Neural-network predictions (not calculations):

monoclinic TaAg2SbO6 in P21, monoclinic by ML-r2SCAN+rVV10 => bulk modulus B0 163 GPa
trigonal Ta3Fe7O18 in P312, trigonal by ML-DFT (r2SCAN) => bulk modulus B0 168 GPa
monoclinic SnCu3V2O7 in C2/m, monoclinic by ML-r2SCAN+U => bulk modulus B0 145 GPa
tetragonal Au2ZrCuMg2Sc2 in P-4m2, tetragonal by ML-DFT (r2SCAN) => bulk modulus B0 97 GPa
Mn3ZnNi24Sb4 in C2/m by ML-DFT (r2SCAN) => bulk modulus B0 183 GPa
monoclinic C8H10MgClN5O2S2 in P21, monoclinic by ML-r2SCAN+rVV10 => bulk modulus B0 17.1 GPa
monoclinic Ag5V5GdO14 in C2, monoclinic by ML-DFT (r2SCAN) => bulk modulus B0 126 GPa
hexagonal Y3Zr10Sb3 in P-62m, hexagonal by ML-DFT (r2SCAN) => bulk modulus B0 90 GPa
trigonal Zr8In5N11 in P-3m1, trigonal by ML-DFT (r2SCAN) => bulk modulus B0 123 GPa
monoclinic C9H14ClNO6 in C2/c, monoclinic by ML-r2SCAN+rVV10 => bulk modulus B0 16.2 GPa
tetragonal BiZr16Ge7 in I422, tetragonal by ML-DFT (r2SCAN) => bulk modulus B0 124 GPa
Rb3GdSb2O6 in P-3m1 by ML-DFT (r2SCAN) => bulk modulus B0 45.1 GPa
Lu4Mo5O21 in P213 by ML-DFT (r2SCAN) => bulk modulus B0 53 GPa
Sr3RhCu2 in P-3m1 by ML-DFT (r2SCAN) => bulk modulus B0 32.9 GPa
orthorhombic Sn2LaAs3 in Immm, orthorhombic by ML-r2SCAN+rVV10 => bulk modulus B0 67 GPa
tetragonal Cr2SbO6 in P42/mnm, tetragonal by ML-r2SCAN+U => bulk modulus B0 233 GPa
triclinic In5Ca5O12 in P-1, triclinic by ML-DFT (r2SCAN) => bulk modulus B0 129 GPa
monoclinic Pt2Zr2Mg3Ba3S12 in P21, monoclinic by ML-DFT (r2SCAN) => bulk modulus B0 49.8 GPa
monoclinic Ni8P2S in C2/m, monoclinic by ML-DFT (r2SCAN) => bulk modulus B0 196 GPa
hexagonal SnNbSeS in P63/mmc, hexagonal by ML-DFT (r2SCAN) => bulk modulus B0 66 GPa
tetragonal Pd3MoBa2Sb4 in P-4m2, tetragonal by ML-r2SCAN+rVV10 => bulk modulus B0 80 GPa
cubic Pd7Mg in Fm-3m, cubic by ML-DFT (r2SCAN) => bulk modulus B0 166 GPa
BaSc5Ge4Ir in P3m1 by ML-DFT (r2SCAN) => bulk modulus B0 72 GPa
monoclinic Rh4GaZn2Nb5Mg16 in C2/m, monoclinic by ML-DFT (r2SCAN) => bulk modulus B0 82 GPa